Estimated by a model fitted to DFT

Crystal; Symmetry; System; Theory; Remark; Result
wurtzite AlN; -; interstitial Ti, q = +4; estimated HSE06; -; kinetic barrier to long-range diffusion 1.97 eV
Si3N4; P63/m; +2 state of mobile interstitial C, β-phase; ML-predicted r2SCAN; -; energy barrier for diffusion (excluding formation) 1.04 eV
MgO; Fm-3m; 1NN complex of the Sr_Mg substitutional defect with the B-on-Mg substitution; surrogate HSE06; -; pair binding energy at total charge +1 0.6 eV
monoclinic ZrO2; -; As on O's site next to Mg on Zr's site; estimated HSE06; -; neutral binding energy 3.9 eV
zinc-blende GaAs; -; Ta on Ga's site next to Ta on Ga's site; estimated HSE06; shallow levels aren't counted; thermodynamic +3/+2 level above the valence band 0.07 eV
HfZrO4; Pc; Sr on Hf's site next to W on Hf's site, an ordered alloy; ML-estimated HSE06; -; neutral binding energy 5.05 eV
wurtzite GaN; -; C on Ga's site next to K on Ga's site; ML-predicted HSE06; -; binding energy for E_F pinned at the conduction band's bottom 1.95 eV
CaF2; Fm-3m; substitutional Zn on the Ca site paired with As occupying one Ca site at nearest-neighbour distance; ML-HSE06; -; binding energy of the complex formed via As_Ca(+3) + Zn_Ca(+1) → As_Ca–Zn_Ca(+4) -0.46 eV
rhombohedral LaAlO3; R-3c; complex of silicon substituting for lanthanum and a sodium interstitial; surrogate HSE06; -; binding energy of the neutral pair 1.72 eV
Si-I; -; Ni interstitial next to Sc at a site normally held by Si; estimated HSE06; shallow levels aren't counted; ε(+1/0) − E_V 0.29 eV
orthorhombic Si2N2O; -; substitutional B on the Si site in the first coordination shell of one Cr atom in an interstitial position; ML-HSE06; -; binding energy of the pair in charge state 0 1.61 eV
α-quartz SiO2; -; one Cu atom in an interstitial position adjacent to Ba occupying one Si site; estimated HSE06; -; association energy for Ba_Si(-2) + Cu_i(-1) → Ba_Si–Cu_i(-3) -0.18 eV
hafnon, HfSiO4; -; Ge on the Si site next to interstitial Si; surrogate HSE06; shallow levels aren't counted; thermodynamic charge transition level (+4/+2) from the valence band 3.13 eV
4H-SiC; -; Be on Si's site next to interstitial Cu; ML-HSE06; -; binding energy of the complex formed via Be_Si(-2) + Cu_i(+1) → Be_Si–Cu_i(-1) 2.29 eV
bixbyite Y2O3; -; nearest-neighbor pair of Mo replacing an Y atom and Hf in place of one Y atom; ML-HSE06; shallow levels aren't counted; +1/0 charge-state transition energy above the VBM 4.69 eV
bixbyite In2O3; Ia-3; S occupying one O site in the first coordination shell of the Mo-on-In substitution; ML-predicted HSE06; -; binding energy (Fermi level at the conduction band's bottom) 0.27 eV
zinc-blende ZnS; -; interstitial O with an empty Zn lattice site as its nearest neighbour; estimated HSE06; -; binding energy with pair and constituents neutral 1.39 eV
monoclinic HfO2; -; Cd on the Hf sublattice directly beside substitutional Sr on the Hf site; estimated HSE06; -; pair binding energy (Cd_Hf(-1) + Sr_Hf(0) → Cd_Hf–Sr_Hf(-1)) 1.19 eV
zinc-blende ZnSe; -; Mg_Zn-W_Zn complex; ML-HSE06; -; binding energy of the 0 complex 0.12 eV
cubic BN; -; Sr_B–V_B complex [-4]; surrogate HSE06; -; migration barrier 3.68 eV
germanium; -; Au_Ge-Sn_Ge complex; ML-HSE06; -; pair binding energy at total charge -1 0.18 eV
cubic diamond (C); -; S at a site normally held by C with one O atom in an interstitial position as its nearest neighbour; surrogate HSE06; -; defect-pair binding energy for S_C(+1) + O_i(-2) → S_C–O_i(-1) 4.49 eV
alpha-quartz GeO2; P3121; K interstitial beside N in place of one O atom; ML-HSE06; -; complex binding energy for total charge +1 0.15 eV
alpha-Al2O3; R-3c; single Ni interstitial with substitutional C on the Al site as its nearest neighbour; surrogate HSE06; shallow levels aren't counted; ε(-1/-2) above the valence band maximum 5.74 eV
β-Ga2O3; C2/m; Ca_Ga-Sc_Ga pair; estimated HSE06; -; binding energy, neutral complex from neutral partners 0.1 eV
zinc-blende CdTe; -; complex of substitutional fluorine on the tellurium sublattice and interstitial oxygen; estimated HSE06; -; binding energy (positive if they attract) (F_Te(-1) + O_i(0) → F_Te–O_i(-1)) 0.69 eV
wurtzite ZnO; -; nearest-neighbour pair of one Sb atom in place of a host Zn atom and interstitial F; surrogate HSE06; -; Fermi-level-dependent binding energy at the valence band's top 0.65 eV
SiGe, ordered as zinc blende (the real alloy is random); -; complex of an O_Si substitution and P on the Si site; ML-estimated HSE06; shallow levels aren't counted; transition level above valence band (+1/-1) 0.74 eV
YOF; -; diffusing Fe interstitials in charge state 0, rhombohedral; ML-r2SCAN; -; migration barrier 1.86 eV
fcc Ni; -; S_Ni with a neighbouring V_Ni; surrogate r2SCAN; -; energy barrier for diffusion (excluding formation) 1.14 eV
zinc-blende InP; -; W_In-P_i pair; ML-HSE06; -; defect-pair binding energy for W_In(+1) + P_i(-1) → W_In–P_i(0) 1.8 eV
Sc2O3; -; Pd in interstitial configuration in charge state +1, bixbyite; ML-r2SCAN; -; migration barrier 1.04 eV